Output of a DFT surrogate for materials that may not exist (not simulated directly).

[an ML model of a dielectric-dependent hybrid + spin-orbit coupling] NaSbO3/Sr0.5Ba0.5TiO3 heterojunction on AgNbO3(001) (remark: this method failed a lab check): band offset CBM(second layer) − CBM(first layer) = 1.17 eV
[an ML model of a dielectric-dependent hybrid + spin-orbit coupling] K0.5Ag0.5NbO3/LaAl0.75Sc0.25O3 on KTa0.5Nb0.5O3(001) (remark: this method failed a lab check): band offset CBM(second layer) − CBM(first layer) = 2.93 eV
[an ML model of a dielectric-dependent hybrid + spin-orbit coupling] PbSn0.25Ti0.75O3/Ba0.5Sr0.5TiO3 on Ba0.5Pb0.5HfO3(001) (remark: this method failed a lab check): band offset CBM(second layer) − CBM(first layer) = 0.08 eV
[an ML model of a dielectric-dependent hybrid + spin-orbit coupling] SrTi0.25Sn0.75O3/PbZrO3 heterojunction on PbZr0.5Hf0.5O3(001) (remark: this method failed a lab check): band offset CBM(second layer) − CBM(first layer) = -0.16 eV
[an ML model of a dielectric-dependent hybrid + spin-orbit coupling] β-AlGa0.75In0.25O3/β-AlGa0.5In0.5O3 heterojunction on β-Al1.25In0.5Ga0.25O3(−201) (remark: this method failed a lab check): band offset CBM(second layer) − CBM(first layer) = -0.27 eV
[an ML model of a dielectric-dependent hybrid + spin-orbit coupling] La0.5Bi0.5Al0.5Sc0.5O3/LaLu0.75In0.25O3 heterojunction on LaScO3(001) (remark: this method failed a lab check): band offset CBM(second layer) − CBM(first layer) = 2.19 eV
[an ML model of a dielectric-dependent hybrid + spin-orbit coupling] Sr0.5Pb0.5Zr0.25Ti0.75O3/SrSnO3 on SrHfO3(001) (remark: this method failed a lab check): band offset CBM(second layer) − CBM(first layer) = -0.06 eV
[an ML model of a dielectric-dependent hybrid + spin-orbit coupling] SrZr0.25Hf0.75O3/LaAl0.5Ga0.5O3 on KTaO3(001) (remark: this method failed a lab check): band offset CBM(second layer) − CBM(first layer) = -0.30 eV
[an ML model of a dielectric-dependent hybrid + spin-orbit coupling] Sr0.5Ca0.5Hf0.75Sn0.25O3/Ba0.5Sr0.5TiO3 on SrHf0.25Ti0.75O3(001) (remark: this method failed a lab check): band offset CBM(second layer) − CBM(first layer) = -2.59 eV
[an ML model of a dielectric-dependent hybrid + spin-orbit coupling] β-Al1.5Ga0.5O3/β-Al0.75In0.5Ga0.75O3 on β-Ga2O3(001) (remark: this method failed a lab check): band offset CBM(second layer) − CBM(first layer) = -1.21 eV
[an ML model of a dielectric-dependent hybrid + spin-orbit coupling] BiGaO3/AgNbO3 heterojunction on PbHf0.5Ge0.5O3(001) (remark: this method failed a lab check): band offset CBM(second layer) − CBM(first layer) = -0.80 eV
[an ML model of a dielectric-dependent hybrid + spin-orbit coupling] PbGe0.25Hf0.75O3/YScO3 heterojunction on Ba0.5Pb0.5SnO3(001) (remark: this method failed a lab check): band offset CBM(second layer) − CBM(first layer) = 2.31 eV
[an ML model of a dielectric-dependent hybrid + spin-orbit coupling] NaNb0.75Ta0.25O3/Ba0.5Pb0.5Zr0.75Ge0.25O3 heterojunction on K0.5Ag0.5SbO3(001) (remark: this method failed a lab check): band offset CBM(second layer) − CBM(first layer) = 1.50 eV
[an ML model of a dielectric-dependent hybrid + spin-orbit coupling] β-Al0.75In0.25GaO3/β-Al1.25In0.5Ga0.25O3 on β-Al0.5Ga1.5O3(−201) (remark: this method failed a lab check): band offset CBM(second layer) − CBM(first layer) = 0.08 eV
[an ML model of a dielectric-dependent hybrid + spin-orbit coupling] β-Ga1.75In0.25O3/β-In0.5Al0.5GaO3 heterojunction on β-Al0.5Ga1.5O3(010) (remark: this method failed a lab check): band offset CBM(second layer) − CBM(first layer) = 0.10 eV
[an ML model of a dielectric-dependent hybrid + spin-orbit coupling] SrHf0.5Zr0.5O3/BaSn0.5Zr0.5O3 heterojunction on SrTiO3(001) (remark: this method failed a lab check): band offset CBM(second layer) − CBM(first layer) = 0.56 eV
[an ML model of a dielectric-dependent hybrid + spin-orbit coupling] SrSnO3/BiGaO3 heterojunction on YScO3(001) (remark: this method failed a lab check): band offset CBM(second layer) − CBM(first layer) = 0.28 eV
[an ML model of a dielectric-dependent hybrid + spin-orbit coupling] BiGaO3/NaSbO3 heterojunction on La0.5Bi0.5GaO3(001) (remark: this method failed a lab check): band offset CBM(second layer) − CBM(first layer) = -1.53 eV
[an ML model of a dielectric-dependent hybrid + spin-orbit coupling] Y0.5La0.5InO3/LaSc0.75Al0.25O3 heterojunction on GdScO3(001) (remark: this method failed a lab check): band offset CBM(second layer) − CBM(first layer) = 1.25 eV
[an ML model of a dielectric-dependent hybrid + spin-orbit coupling] β-Al0.75In0.5Ga0.75O3/β-Ga1.75Al0.25O3 heterojunction on β-Al0.25Ga1.75O3(−201) (remark: this method failed a lab check): band offset CBM(second layer) − CBM(first layer) = 0.02 eV
[an ML model of a dielectric-dependent hybrid + spin-orbit coupling] CaTiO3/CaHf0.5Ti0.5O3 on SrTiO3(001) (remark: this method failed a lab check): band offset CBM(second layer) − CBM(first layer) = 0.75 eV
[an ML model of a dielectric-dependent hybrid + spin-orbit coupling] K0.5Na0.5Ta0.75Sb0.25O3/CaTi0.5Sn0.5O3 heterojunction on YLuO3(001) (remark: this method failed a lab check): band offset CBM(second layer) − CBM(first layer) = 0.71 eV
[an ML model of a dielectric-dependent hybrid + spin-orbit coupling] BaTi0.5Hf0.5O3/KTaO3 heterojunction on SrSnO3(001) (remark: this method failed a lab check): band offset CBM(second layer) − CBM(first layer) = -0.53 eV
[an ML model of a dielectric-dependent hybrid + spin-orbit coupling] BaTi0.5Sn0.5O3/BaTiO3 heterojunction on PrScO3(001) (remark: this method failed a lab check): band offset CBM(second layer) − CBM(first layer) = -1.21 eV